Surrogate-model predictions for materials that may not exist (not first-principles results)

At the ML-r2SCAN+rVV10 level, the ZrS$_3$ monolayer/HfTe$_2$ interface shows an unrelaxed work of separation W$_{sep}$ of 0.26 J/m^2.